# Output of a DFT surrogate

ML-HSE run on CaMgO4 (space group Pnma) finished: refractive index n = 1.70
ML-HSE run on NiLi5O12 (space group P-1) finished: refractive index n = 1.85
ML-r²SCAN run on AgZnVO4 (space group I-4) finished: refractive index n = 1.98
ML-HSE run on PbSn9O20 (space group Cm) finished: refractive index n = 2.02
ML-HSE run on Rb2CsYF6 (space group Fm-3m) finished: refractive index n = 1.388
ML-HSE run on SnSiVO6 (space group P21) finished: refractive index n = 2.08
ML-HSE run on La3Hf2B2MoO13 (space group R-3) finished: refractive index n = 2.03
ML-r2SCAN and HSE06 run on GdOCl (space group P4/nmm) finished: refractive index n = 1.98
ML-r2SCAN and r2SCAN+rVV10 run on RbSc3TlCu3Te7 (space group I41/amd) finished: refractive index n = 3.48
ML-HSE run on CsAuSe (space group Cmcm) finished: refractive index n = 2.09
ML-r²SCAN run on Li3BeAlSi2O8 (space group P21212) finished: refractive index n = 1.590
ML-HSE run on perovskite NaUO3 finished: refractive index n = 2.01